ML-r²SCAN shifted to the HSE06 gap gives hexagonal Li10N3At (P-6m2) a static refractive index n(0) of 2.20.
ML-DFT (r2SCAN) predicts that monoclinic Sc6SiS4 (P21/m) has a θ_Debye of 485 K.
ML-r²SCAN+U gives rhombohedral BaMg3Sb2O10H2 (R-3m) an electron effective mass m_e* along the c direction of 0.49 m₀.
ML-r²SCAN+rVV10 predicts that cubic Ca(100) grown on tetragonal Ga2AsP(100) [zincblende (110)] has an interface dipole Δ of -1.74 eV.
ML-DFT (r2SCAN) gives Ti5ZrC5 (C2/m) a K of 220 GPa.
ML-r²SCAN with HSE06 band edges predicts that interstitial Cu in Mg3W2O9 (C2/c) (in the growth that favours it most) (remark: further charges may be stable) has a formation energy (charge -1, Fermi level at VBM) of 6.84 eV.
ML-DFT (r2SCAN) predicts that TlCuCd2S4 (Pmn21) has a r²SCAN energy gap without spin-orbit interaction of 0.21 eV.
ML-DFT (r2SCAN) predicts that HfNb7Cr8H6C2 (R-3m) has a real part ε_1 of the complex permittivity for 633 nm light of 3.9.
ML-DFT (r2SCAN) predicts that rhombohedral Al4IrCo2 (R-3m) has an elastic stiffness constant C13 of 90 GPa.
ML-r²SCAN+rVV10 gives monoclinic In2MoS10Te2 (P21/c) a predicted hydrostatic deformation potential of the gap (dE_g/dlnV) of 1.76 eV.
ML-r²SCAN+U predicts that monoclinic NiBiLa2O6 (P21/c) has a cell volume per atom of 13.8 Å^3/atom.
ML-r²SCAN shifted to the HSE06 gap predicts that rhombohedral NaH3F4 (R-3c) has a birefringence Δn at 589 nm of 0.044.